| Compound | Space group | Theory | Result |
|---|---|---|---|
| BaPdCl6 | R-3m | ML-r2SCAN+rVV10 shifted to the HSE06 gap | ordinary-ray index of refraction at a wavelength of 589 nm 2.85 |
| Be8Pd7Fe | No. 148 | ML-r²SCAN | ρ0λ along the best axis 14.9 ×10⁻¹⁶ Ω m² |
| SrSn2P2 | P-3m1 | ML-r2SCAN+rVV10 | stiffness coefficient c12 26 GPa |
| AgZn14V7Al2Ti7 | No. 1 | ML-r²SCAN | density 6.44 g/cm^3 |
| double perovskite NbGdSr2O6 | - | ML-r2SCAN shifted to the HSE06 gap | direct-transition absorption onset at α = 1 × 10⁴ cm⁻¹ 4.99 eV |
| Sc5Mn2Al7Co6 | P3m1 | ML-r²SCAN | Young's modulus 154 GPa |
| P63/mmc Zr(0001) on P63/mmc La(0001) | - | ML-r2SCAN+rVV10 | work function of Zr minus that of La 1.00 eV |
| GaRhCo2 | No. 225 | ML-r²SCAN | imaginary part of the interband dielectric function at 0.75 eV 17.2 |